Estimates, from a fitted model

# ML-estimated elastic stiffness constant C11 [GPa]; ML-estimated bulk modulus K [GPa]
PbMn0.52Nb0.48O3 173 110
Al0.5Ga0.5 [Fm-3m] 98 68
Lu2SiAs2O10 267 160
cesium zinc trifluoride 81 43
sodium lanthanum oxide 164 78
LuFe2P2C 309 170
Rb2AgBiCl6 43.1 27
Cu2BPt 237 190
Cd0.4Hg0.6S 83 54
Cu0.9977Pt0.0023 170 140
K8Ni2Hg3F18 76 44
YAg3P3H9O15 71 49
Yb2Cd3S6 96 61
AlIn4As5 89 62
C0.98B0.02 950 390
Al3Ca4ClF16 153 75
BaMn(SiO3)2 155 77
Cu1.068Tl0.712Se 70 40
V0.71P0.29 348 200
MgP 112 62
Mg4Mn2SnO10 271 160
CdAgF3 120 72
TiMoSe2WS4 166 51
K3Na3CrCl9 32.5 21
ErZn20Co2 158 100
BaRbF3 71 38
KYTi2O6 303 160
Se0.29Pd0.71 158 130
YCo2B2O [I4/mmm] 357 200
Fe2.925Ca0.081Mn0.0207Mg0.0483Al1.9Si3O12 304 180
Er2C2O7 233 120
MgFe8O13 277 190